Within ML-DFT (r2SCAN), Ba3La3HfMn3P6Ru3 in I-4m2 is found to have an estimated band gap of 0.0 eV.

RaV2F6 in P4/mnc, #128 was studied in ML-r2SCAN+U, where its estimated band gap equals 2.5 eV.